These calculated values have been blurred a little, so none is exact

GeO2 (P42/mnm), S migration by the interstitial mechanism, rutile, charge +2 by approximate HSE06 -> energy barrier for migration along [1 1 0] 2.15 eV
hafnium dioxide (Pca21), C_O–C_O complex by approximate HSE06 (remark: a level of C_O–C_O may be missing) -> E_b for (C_O–C_O)^1+ from C_O^0 + C_O^1+ (energy released on pairing) 5.32 eV
Si2N2O (Cmc21), C on N's site next to C on N's site by approximate HSE06 -> E_b for E_F at the VBM (energy released on pairing) 0.98 eV
c-indium sesquioxide, C_O–Ge_In complex by approximate HSE06 (remark: the host may rearrange around C_O–Ge_In(+7); C_O–Ge_In(+7) may not be converged; C_O(+6) may not be converged) -> E_b for (C_O–Ge_In)^7+ from C_O^6+ + Ge_In^1+ (energy released on pairing) -1.45 eV
elemental silicon-I, Au_Si–Se_Si complex by approximate HSE06 -> E_b for (Au_Si–Se_Si)^0 from Au_Si^1- + Se_Si^1+ (energy released on pairing) 2.18 eV
wurtzite GaN (P63mc), interstitial H next to interstitial N by approximate HSE06 -> E_b for neutral pair from neutral constituents (energy released on pairing) 3.44 eV
hafnium zirconate (Pc), Al_Hf–La_Hf complex, modeled as an ordered alloy by approximate HSE06 (remark: the host may rearrange around Al_Hf–La_Hf(+2); the host may rearrange around Al_Hf–La_Hf(+1)) -> (2+/1+) CTL below the CBM 5.3 eV
corundum aluminium oxide, Sn_i diffusion, neutral charge state by approximate r2SCAN (remark: In r2SCAN a form with the displaced host atom further from the guest, or the host further rearranged, lies up to 0.4 eV below the lowest compact form) -> migration barrier for 3D diffusion 2.13 eV
hexagonal La2O3 (P-3m1), Hf on La's site next to Sr on La's site by approximate HSE06 -> E_b for (Hf_La–Sr_La)^1+ from Hf_La^1+ + Sr_La^0 (energy released on pairing) 0.35 eV
c-boron nitride, Be_B–Va_N complex by approximate HSE06 -> (2+/1+) CTL above the VBM 0.97 eV
wurtzite aluminium nitride (P63mc), Ge_Al–Li_Al complex by approximate HSE06 -> E_b for E_F at the CBM (energy released on pairing) -0.66 eV
SnO2 (P42/mnm), Hf migration by the vacancy mechanism, rutile, on Sn's site, paired with a vacancy of Sn, charge -4 by approximate r2SCAN (remark: r2SCAN's barrier changed by -0.36 eV from the smaller supercell to the larger, so it may not be converged in the cell's size) -> energy barrier for migration along [0 0 1] 3.43 eV
molybdenite (molybdenum(IV) sulfide) (P63/mmc), O_S–P_S complex by approximate HSE06 -> E_b for (O_S–P_S)^0 from O_S^0 + P_S^1- + h⁺ (energy released on pairing) -0.01 eV
alpha-quartz silicon dioxide (P3221), C_O–Va_O complex by approximate HSE06 (remark: the host may rearrange around C_O–v_O(+4); C_O–v_O(+4) may not be converged) -> E_b for E_F at the VBM (energy released on pairing) -2.45 eV
C (Fd-3m), N on C's site next to O on C's site by approximate HSE06 -> E_b for neutral pair from neutral constituents (energy released on pairing) 3.9 eV
beta-trisilicon tetranitride (P63/m), Al_Si–B_Si complex by approximate HSE06 -> (1−/2−) CTL above the VBM 1.5 eV
beta-Ga2O3 (C2/m), F on O's site next to Zn on Ga's site by approximate HSE06 -> E_b for neutral pair from neutral constituents (energy released on pairing) 4.23 eV
bulk 2H-tungsten(IV) selenide, In_i diffusion, 1+ charge state by approximate HSE06 (remark: r2SCAN's barrier changed by -0.24 eV from the smaller supercell to the larger, so it may not be converged in the cell's size) -> migration energy in the (0 0 1) plane 1.23 eV
4H-carborundum, vacancy-assisted diffusion of substitutional N on C sites, 1- charge state by approximate r2SCAN -> migration energy in the (0 0 1) plane 3.48 eV
zinc blende indium(III) phosphide, Si_In–Va_In complex by approximate HSE06 (remark: Si_In–v_In can rearrange into a lower defect) -> (0/1−) CTL above the VBM 0.17 eV
2H-tungsten disulphide, Cl_S–Ta_W complex by approximate HSE06 -> E_b for neutral pair from neutral constituents (energy released on pairing) 2.02 eV
tetragonal strontium titanium oxide (I4/mcm), Al_Ti–Mg_Ti complex by approximate HSE06 (remark: sensitive to the host's soft mode; the perfect host can distort, which the reference lacks) -> (1−/3−) CTL above the VBM 0.77 eV
HfSiO4 (I41/amd), vacancy of Hf next to interstitial H by approximate HSE06 (remark: the host may rearrange around v_Hf–H_i(+2); the host may rearrange around v_Hf–H_i(+1)) -> (2+/1+) CTL above the VBM 0.55 eV
cubic zinc(II) selenide, Al_Zn–Va_Se complex by approximate HSE06 -> (3+/1+) CTL above the VBM 0.94 eV
zircon-type ZrSiO4, F_O–La_Zr complex by approximate HSE06 -> E_b for E_F at midgap (energy released on pairing) 0.72 eV
monoclinic zirconium oxide, Mg_Zr–Ta_Zr complex by approximate HSE06 -> (1−/2−) CTL above the VBM 4.89 eV
Ir (Fm-3m), Mn migration by the vacancy mechanism, fcc, on Ir's site, paired with a vacancy of Ir by approximate r2SCAN -> migration barrier for 3D diffusion 2.69 eV
alpha-stannous oxide (P4/nmm), K_Sn–N_O complex by approximate HSE06 -> E_b for E_F at midgap (energy released on pairing) -0.76 eV
zinc blende cadmium(II) telluride, Ag_Cd–P_Te complex by approximate HSE06 (remark: the host may rearrange around Ag_Cd–P_Te(0)) -> (0/1−) CTL below the CBM 0.41 eV
zinc blende aluminium arsenide, interstitial vanadium diffusion, 2+ charge state, unpaired electrons: 3 by approximate HSE06 -> migration barrier for 3D diffusion 1.85 eV